Values estimated by a neural network for possibly hypothetical materials (not simulated directly):

At the ML-r2SCAN shifted to the HSE06 gap level, LiAcSn2N4 (lithium actinium tin nitride) (Cmcm) shows a lowest photon energy with direct absorption coefficient α_dir ≥ 10 μm⁻¹ of 3.34 eV.
According to ML-r2SCAN shifted to the HSE06 gap, Li2K4CsSbO6 (P2_1/m) has a lowest photon energy with direct absorption coefficient α_dir ≥ 10 μm⁻¹ of 5.22 eV.
At the ML-r2SCAN+rVV10 shifted to the HSE06 gap level, K2ScF5 (Pnma) shows a lowest photon energy with direct absorption coefficient α_dir ≥ 10 μm⁻¹ of 9.37 eV.
According to ML-r2SCAN+rVV10 shifted to the HSE06 gap, Rb10KCsI6Br6 (C2/m) has a lowest photon energy with direct absorption coefficient α_dir ≥ 10 μm⁻¹ of 5.76 eV.
At the ML-r2SCAN shifted to the HSE06 gap level, Bi3Sc3B2Se12 (P2/m) shows a lowest photon energy with direct absorption coefficient α_dir ≥ 10 μm⁻¹ of 2.29 eV.
According to ML-r2SCAN+rVV10 shifted to the HSE06 gap, Np3H5Br10 (Pc) has a lowest photon energy with direct absorption coefficient α_dir ≥ 10 μm⁻¹ of 4.15 eV.
According to ML-r2SCAN shifted to the HSE06 gap, TeCH5SBr3 (Pm) has a lowest photon energy with direct absorption coefficient α_dir ≥ 10 μm⁻¹ of 2.62 eV.
At the ML-r2SCAN shifted to the HSE06 gap level, Bi2Pt4ZrV2Sb2 (I-42m) shows a lowest photon energy with direct absorption coefficient α_dir ≥ 10 μm⁻¹ of 1.65 eV.
According to ML-r2SCAN+U+rVV10 shifted to the HSE06 gap, Cu2HgBeO5 (copper mercury beryllium oxide) (P2_1/c) has a lowest photon energy with direct absorption coefficient α_dir ≥ 10 μm⁻¹ of 2.21 eV.
According to ML-r2SCAN shifted to the HSE06 gap, Sm3MnGaS7 (P63) has a lowest photon energy with direct absorption coefficient α_dir ≥ 10 μm⁻¹ of 3.36 eV.
According to ML-r2SCAN+rVV10 shifted to the HSE06 gap, Hf3H3N3S3 (P-1) has a lowest photon energy with direct absorption coefficient α_dir ≥ 10 μm⁻¹ of 3.85 eV.
According to ML-r2SCAN shifted to the HSE06 gap, Y6WO12 (yttrium tungsten oxide) (R-3) has a lowest photon energy with direct absorption coefficient α_dir ≥ 10 μm⁻¹ of 5.03 eV.
At the ML-r2SCAN shifted to the HSE06 gap level, SrAs8O21 (P-1) shows a lowest photon energy with direct absorption coefficient α_dir ≥ 10 μm⁻¹ of 5.65 eV.
At the ML-r2SCAN shifted to the HSE06 gap level, Pb5As3O12I (P6_3/m) shows a lowest photon energy with direct absorption coefficient α_dir ≥ 10 μm⁻¹ of 4.26 eV.
At the ML-r2SCAN+rVV10 shifted to the HSE06 gap level, Sr3SbP3O (Pnma) shows a lowest photon energy with direct absorption coefficient α_dir ≥ 10 μm⁻¹ of 2.34 eV.
According to ML-r2SCAN shifted to the HSE06 gap, LiMoCrO6 (lithium molybdenum chromium oxide) (P-31c) has a lowest photon energy with direct absorption coefficient α_dir ≥ 10 μm⁻¹ of 2.28 eV.